Machine-learning estimates, not calculations

{"compound": "Si", "system": "substitutional sulfur dopant complexed with the copper interstitial", "method": "ML-HSE06", "binding energy (positive if they attract) (S_Si(0) + Cu_i(+1) → S_Si–Cu_i(+1)) [eV]": 0.94}
{"compound": "beta-Ga2O3", "space_group": "#12", "system": "phosphorus-for-gallium substitution complexed with a titanium-for-gallium substitution", "method": "estimated HSE06", "binding energy (positive if they attract) (Fermi level at the conduction band's bottom) [eV]": 0.11}